Provenance: each value below was estimated by a machine-learned model emulating the named method, and none was calculated or measured. Some random noise has been added.

System: a pair of adjacent defects in bixbyite In2O3 comprising the O vacancy and one P atom in place of a host O atom; functional: ML-predicted HSE06; pair stabilization energy (energy saved by combining two neutral defects into a neutral complex): 1.6 eV.
If ML-predicted r2SCAN is used for an extra Ta atom between lattice sites at an interface site in the Cu/Si(001) stack (remark: an idealized interface), the resulting interfacial segregation energy (energy at the preferred interface site, taking the semiconductor interior as zero) is about -1.5 eV.
Here the dopant segregation energy for the Ga_Ge substitutional defect at the interface of amorphous Ti0.8Zr0.2O2 on Ge(001) (remark: an idealized interface; a learned potential made the glass) is given by ML-predicted r2SCAN as -0.43 eV.
ML-predicted HSE06 predicts the binding energy (cost of moving the two defects far apart, all species neutral) for a defect pair in germanium with substitutional La next to the H_i defect to be 1.7 eV.
We consider C occupying one Ge site at the interface that Ge(110) forms with Nb2AlC (remark: an idealized interface), for which the ML-predicted r2SCAN segregation energy (minimum dopant energy over interface sites minus its energy within the semiconductor) is -1.2 eV.
Q: What is the ML-predicted HSE06 pair stabilization energy (energy saved by combining two neutral defects into a neutral complex) for the nearest-neighbour pair of the Co_i defect and one Fe atom in place of a host Si atom in SiGe? A: about 1.9 eV.
If you need the pairing energy (isolated neutral defects minus neutral pair, positive if bound) for the Ga_Si substitutional defect as a nearest neighbour of interstitial Pd in SiGe, ordered as zinc blende (the real alloy is random), ML-predicted HSE06 gives 1.50 eV.
With ML-predicted HSE06, the interstitial detachment energy (cost of moving the added interstitial far from the cluster, all species neutral) for the H interstitial held at the ZnV complex in Ge is 1.8 eV.
